Surrogate-model predictions

* Mo2GaC(0001) (P63/mmc) with a Ta2N(0001) (P-31m) overlayer: ML-predicted r²SCAN+rVV10 ideal work of separation 6.6 J/m²
* InPS4(100) (I-4) with an Au(100) (Fm-3m) overlayer: ML-predicted r²SCAN+rVV10 (remark: this method failed a lab check: work of separation) ideal work of separation 0.85 J/m²